crystal  functional  interface dipole (ID) [eV]
cubic AlP(110)/orthorhombic HfGeTe4(010)  ML-r2SCAN+rVV10  0.41
tetragonal CuAl2(110)/monoclinic ZrS3(001)  ML-r2SCAN+rVV10  -0.41
hexagonal MoS2(0001)/CdH2(110) [Fm-3m]  ML-r2SCAN+rVV10  -0.02
trigonal BaMg2P2(0001)/monoclinic Ba3P14(10-1)  ML-r2SCAN+rVV10  -0.25
B1 MgO(100)/tetragonal PbTiO3(100)  ML-r2SCAN+rVV10  -0.91
tetragonal TiAl3(001)/orthorhombic Ca2Ga2O5(010)  ML-r2SCAN+rVV10  0.55
cubic CaS(100)/cubic ZnS(110), lattice match 2  ML-r2SCAN+rVV10  -1.39
3C-Ag(100)/chalcopyrite CuAlTe2(110)  ML-r2SCAN+rVV10  -0.32
cubic BaF2(111)/orthorhombic Gd3GaO6(110)  ML-r2SCAN+rVV10  -0.11
hexagonal BN(0001)/scheelite HfGeO4(001)  ML-r2SCAN+rVV10  -0.16
Fm-3m NaH(100) on P-6c2 BaTiSi3O9(0001), fit 2  ML-r2SCAN+rVV10  -1.04
sulvanite-type Cu3VSe4(110)/B3 BeTe(110)  ML-r2SCAN+rVV10  -0.33
tetragonal ZnF2(100)/cubic MgS(100)  ML-r2SCAN+rVV10  1.00
hexagonal LaCu2(10-10)/rhombohedral B(11-20)  ML-r2SCAN+rVV10  -0.01
monoclinic Al2O3(100)/orthorhombic Ca2SiO4(100)  ML-r2SCAN+rVV10  1.98
cubic Li2Te(111)/α-Li2O(111)  ML-r2SCAN+rVV10  0.97
orthorhombic AgCu2PS4(110)/monoclinic Y2MoO6(100), lattice match 2  ML-r2SCAN+rVV10  0.31
cubic Li2Te(111)/orthorhombic Si2N2O(110)  ML-r2SCAN+rVV10  -1.53
I4/mmm Tb2O2Te(103) on F-43m ZnTe(100)  ML-r2SCAN+rVV10  -1.15
TiO2(100) [P4_2/mnm]/tetragonal Rb2CaH4(001)  ML-r2SCAN+rVV10  1.45
cubic BaZrO3(100)/hexagonal SrAgP(10-10)  ML-r2SCAN+rVV10  -0.77
MgCu2-type ZrW2(110)/cubic BaSnO3(110), lattice match 4  ML-r2SCAN+rVV10  -0.43
I4/mcm TlInSe2(211) on Fm-3m CaSe(100)  ML-r2SCAN+rVV10  0.52
layered hexagonal MgMoN2(0001)/cubic Cs2GeF6(111)  ML-r2SCAN+rVV10  1.91
rhombohedral Al6Ge5(10-11)/cubic YNiBi(110)  ML-r2SCAN+rVV10  0.90
cubic VH2(111)/tetragonal PbTiO3(100)  ML-r2SCAN+rVV10  0.52
high-temperature BaSiO3(001)/TiO2(112) [I4_1/amd]  ML-r2SCAN+rVV10  -2.51
cubic Si(110)/trigonal BaMg2As2(0001)  ML-r2SCAN+rVV10  1.67
t-ZrO2(001)/monoclinic Cu2GeS3(010)  ML-r2SCAN+rVV10  -0.53
trigonal SrMg2Bi2(0001)/ε-GaSe(0001)  ML-r2SCAN+rVV10  0.14
hexagonal MoTe2(0001)/calcium ferrite-type SrIn2O4(100)  ML-r2SCAN+rVV10  -0.31
cubic LaPb3(100)/hexagonal Sc2O2S(0001)  ML-r2SCAN+rVV10  0.10